Sr3Mn2TiO9 (space group P-3m1) by ML-r²SCAN+U → hole eff. mass 2.00 m₀
orthorhombic Fe7CdSe9 (space group Pmc2_1) by ML-r²SCAN, averaged at 300 K, over all directions → ⟨m_h*⟩ 6.6 m₀
rhombohedral BaPH (space group R3m) by ML-r²SCAN → hole eff. mass 0.57 m₀
triclinic Fe4TiCa2CsSe8 (space group P-1) by ML-r²SCAN → hole eff. mass 7.9 m₀
triclinic SbSe2Br2 (space group P-1) by ML-r²SCAN+rVV10 → hole eff. mass 1.67 m₀
orthorhombic CrMnGeO6 (space group Pbcn) by ML-r²SCAN+U → hole eff. mass 3.3 m₀
Mg2Zn6Te3Se5 (space group P1) by ML-HSE06 with spin-orbit coupling where it matters, averaged at 300 K, over all directions → avg. m_h* at the HSE06 level 0.65 m₀
Cr12H22Br2 (space group C2/c) by ML-r²SCAN+rVV10 → hole eff. mass 10.2 m₀